Predictions of a model fitted to DFT for real and hypothetical materials

When ordered Mg0.2Zn0.8S [P3m1, no. 156] is calculated with ML-r2SCAN, the mean lattice thermal conductivity with one isotope of each element at 300 K by the Boltzmann equation in r2SCAN is 20.3 W/(m K). We ran ML-r2SCAN+rVV10 on BiAsS4 [P21, no. 4] (300 K) and found that its isotopically pure lattice thermal conductivity is 0.78 W/(m K). We ran ML-r2SCAN+rVV10 on InGaSe3 [R3m] (at 300 K) and found that its isotopically pure lattice thermal conductivity is 4.4 W/(m K). When Ca3In2P4 [C2/c] is calculated with ML-r2SCAN+rVV10, the mean lattice thermal conductivity with one isotope of each element at 300 K by the Boltzmann equation in r2SCAN is 1.63 W/(m K). When ordered Mg0.25Zn0.75Te [I-42m, no. 121] (300 K) is calculated with ML-r2SCAN, the isotopically pure lattice thermal conductivity is 13.2 W/(m K). We ran ML-r2SCAN on Pm2O2Se [I4/mmm, no. 139] (300 K) and found that its isotopically pure lattice thermal conductivity is 8.1 W/(m K). When Co4CuSi15RuSe18S8 [Pnma, no. 62] (300 K) is calculated with ML-r2SCAN, the isotopically pure lattice thermal conductivity is 3.5 W/(m K). When Ba3Ga2HfO8 [P-3m1] (temperature: 300) is calculated with ML-r2SCAN, the mean lattice thermal conductivity with one isotope of each element at 300 K by the Boltzmann equation in r2SCAN is 2.09 W/(m K). We ran ML-r2SCAN on Pt3SnO8 [P2/m] (temperature: 300) and found that its mean lattice thermal conductivity with one isotope of each element at 300 K by the Boltzmann equation in r2SCAN is 54 W/(m K). When ordered Ga0.125Al0.875As [F-43m, no. 216] is calculated with ML-r2SCAN+rVV10, the mean lattice thermal conductivity with one isotope of each element at 300 K by the Boltzmann equation in r2SCAN is 59 W/(m K). We ran ML-r2SCAN+rVV10 on HgP [C2/m, no. 12] and found that its mean lattice thermal conductivity with one isotope of each element at 300 K by the Boltzmann equation in r2SCAN is 2.96 W/(m K). When BiInS3 [P21/c, no. 14] (300 K) is calculated with ML-r2SCAN+rVV10, the isotopically pure lattice thermal conductivity is 1.07 W/(m K). When K2PrSbS4 [P21] is calculated with ML-r2SCAN+rVV10, the mean lattice thermal conductivity with one isotope of each element at 300 K by the Boltzmann equation in r2SCAN is 1.05 W/(m K). We ran ML-r2SCAN+rVV10 on RbLaS2 [P63/mmc, no. 194] (300 K) and found that its isotopically pure lattice thermal conductivity is 3.3 W/(m K). We ran ML-r2SCAN on C12H18O5 [Pc, no. 7] (300 K) and found that its isotopically pure lattice thermal conductivity is 1.14 W/(m K). We ran ML-r2SCAN on RbZn4As3 [P4/mmm, no. 123] (300 K) and found that its isotopically pure lattice thermal conductivity is 1.51 W/(m K). We ran ML-r2SCAN+rVV10 on Na2LaHf4ScS12 [Cm] (temperature: 300) and found that its mean lattice thermal conductivity with one isotope of each element at 300 K by the Boltzmann equation in r2SCAN is 2.04 W/(m K). We ran ML-r2SCAN+U on NdCoF5 [C2/c, no. 15] (300 K) and found that its isotopically pure lattice thermal conductivity is 2.18 W/(m K). We ran ML-r2SCAN on La3Y3Ga2Ag2Se14 [P63, no. 173] (300 K) and found that its isotopically pure lattice thermal conductivity is 0.62 W/(m K). When Cs3In(O2)4 [I-42m, no. 121] is calculated with ML-r2SCAN, the mean lattice thermal conductivity with one isotope of each element at 300 K by the Boltzmann equation in r2SCAN is 0.74 W/(m K). When YRhTe [F-43m, no. 216] (temperature: 300) is calculated with ML-r2SCAN, the mean lattice thermal conductivity with one isotope of each element at 300 K by the Boltzmann equation in r2SCAN is 7.3 W/(m K). When CaAu2O4 [I41/a, no. 88] is calculated with ML-r2SCAN, the mean lattice thermal conductivity with one isotope of each element at 300 K by the Boltzmann equation in r2SCAN is 12.0 W/(m K). We ran ML-r2SCAN+rVV10 on InSbTeSe2 [R3m] (temperature: 300) and found that its mean lattice thermal conductivity with one isotope of each element at 300 K by the Boltzmann equation in r2SCAN is 1.10 W/(m K). When Ce2HgMo18Se2S22 [P1, no. 1] (300 K) is calculated with ML-r2SCAN, the isotopically pure lattice thermal conductivity is 1.53 W/(m K).